amorphous silicon titanium oxynitride (Si<sub>0.9</sub>Ti<sub>0.1</sub>O<sub>1.53</sub>N<sub>0.313</sub>) | an ML model of a learned potential | ρ 2.44 g/cc
amorphous silicon aluminum oxynitride (Si<sub>0.79</sub>Al<sub>0.21</sub>O<sub>0.948</sub>N<sub>0.632</sub>) | an ML model of a learned potential | ρ 2.70 g/cc